Estimated by a model fitted to DFT

ML-estimated HSE06 gives aluminum replacing a hafnium atom paired with iron on the hafnium site in m-HfO2 a binding energy for Al_Hf(0) + Fe_Hf(0) → Al_Hf–Fe_Hf(0) of 0.67 eV.